Approximate values from a learned model for real and hypothetical materials (not calculations):

Formula  Symmetry  Method  Result
monoclinic Mn(FSeO3)2  #14  ML-r2SCAN  total (electronic + ionic) dielectric constant 6.45
CaSc3Zn2GeAu5  P4mm  ML-HSE06  estimated Eg 0.00 eV